Crystal & Functional & Remark & WF_eff [eV] \\
\hline
crystalline Ti3TaN4 on amorphous HfO2 with 7 O/nm² between them & ML-r²SCAN & a learned potential made the glass; this method failed a lab check & 5.37 \\
a-Al$_2$O$_3$ with a crystalline Zr$_3$Pb overlayer & ML-r²SCAN & a learned potential made the glass; this method failed a lab check & 3.69 \\
W3Nb on amorphous HfSiO4 & ML-r²SCAN & a learned potential made the glass; this method failed a lab check & 4.14 \\
a-SiO$_2$ with an Os$_3$Co overlayer & ML-r²SCAN & a learned potential made the glass; this method failed a lab check & 4.59 \\
Tc on amorphous HfO2 & ML-r²SCAN & a learned potential made the glass; this method failed a lab check & 4.08 \\
crystalline V3HfC4 on amorphous ZrO2 & ML-r²SCAN & a learned potential made the glass; this method failed a lab check & 4.25 \\
a-HfO$_2$ with a crystalline Ni$_3$W overlayer & ML-r²SCAN & a learned potential made the glass; this method failed a lab check & 4.30 \\
a-Al$_2$O$_3$ with a BaW overlayer & ML-r²SCAN & a learned potential made the glass; this method failed a lab check & 3.27 \\